We used a machine-learned model to estimate what the named method would give for every value below; these are not calculations or measurements. Some random noise has been added.

Using estimated r2SCAN, we find that the segregation energy (minimum dopant energy over interface sites minus its energy within the semiconductor) for an interface between NiGa and Ge(001) containing the Sc interstitial (remark: an idealized interface) is -2.5 eV.
Based on estimated r2SCAN, the interface segregation energy (lowest-energy interface site minus semiconductor bulk site) for the Pt_i defect at the buried interface of WGe2-covered Si(001) (remark: an idealized interface) is estimated at -1.52 eV.
Note that the estimated r2SCAN minimum segregation energy (interface minus semiconductor interior, at the most favourable site) for Zn at a site normally held by Ge at the Sb/Ge(110) interface (remark: an idealized interface) is -0.49 eV.
Result for an extra B atom between lattice sites at the junction of Hf and Si(001) (remark: an idealized interface), estimated r2SCAN level, best-site segregation energy (interface minus semiconductor interior): -4.68 eV.
We consider a single Li interstitial at the Ge(001) face beneath a layer of CaGe (remark: an idealized interface), for which the estimated r2SCAN segregation energy (best interface site versus semiconductor bulk, negative values favour pile-up) is -0.9 eV.
Estimated dopant segregation energy for Te on the Si sublattice at the interface of Si(001) with an overlayer of Mo (bcc) (remark: an idealized interface) (estimated r2SCAN): -0.8 eV.
Here the dopant segregation energy (positive if the dopant prefers the semiconductor interior to every interface site) for one Pd atom in an interstitial position where YSb meets Ge(001) (remark: an idealized interface) is given by estimated r2SCAN as -1.5 eV.
Next is Co at an interstitial site at the PtGe2/Ge(001) interface (remark: an idealized interface), where estimated r2SCAN puts the dopant segregation energy at -2.1 eV.
Estimated r2SCAN puts the energy of segregation (dopant at the optimal interface site minus dopant in the semiconductor) for Bi at a site normally held by Si at the buried interface of Pd (fcc)-covered Si(001) (remark: an idealized interface) at -1.6 eV.
Our estimated r2SCAN estimate of the dopant segregation energy for the W interstitial where Mo3Ge (A15) meets Si(001) (remark: an idealized interface) is -2.8 eV.
The estimated r2SCAN data give the best-site segregation energy (interface minus semiconductor interior) for ZrN (rock salt) on Ge(001) with C at a site normally held by Ge at the interface (remark: an idealized interface) as about -0.52 eV.
With exchange and correlation described by estimated r2SCAN, the segregation energy per atom (most stable interface position minus a position inside the semiconductor) for an extra Zr atom between lattice sites at the buried interface of amorphous Al0.9Mg0.1O1.45-covered SiGe(001) (remark: an idealized interface; a learned potential made the glass) is about -3.3 eV.
Applied to the YS/Si(111) interface with W at an interstitial site (remark: an idealized interface), estimated r2SCAN gives the dopant segregation energy (positive if the dopant prefers the semiconductor interior to every interface site) as about -0.56 eV.
The segregation energy per atom (most stable interface position minus a position inside the semiconductor) that estimated r2SCAN assigns to interstitial Cl at the buried interface of TiAl (L10)-covered SiGe(110) (remark: an idealized interface) is about -2.7 eV.
The short answer is that the estimated r2SCAN segregation energy per atom (most stable interface position minus a position inside the semiconductor) for the Ni interstitial at the buried interface of Ga (α-gallium)-covered Si(111) (remark: an idealized interface) is -1.4 eV.
In the case of the Mn_i defect at the MoNi4/Ge(001) interface (remark: an idealized interface), the segregation energy (best interface site versus semiconductor bulk, negative values favour pile-up) from estimated r2SCAN is about -2.8 eV.
Within estimated r2SCAN, the segregation energy for an interface between Er3Si5 and Ge(001) containing interstitial F (remark: an idealized interface) comes to -3.25 eV.
For a single Ti interstitial sitting between the Au film and the Si(111) surface (remark: an idealized interface), estimated r2SCAN gives the bulk-to-interface segregation energy as -1.6 eV.
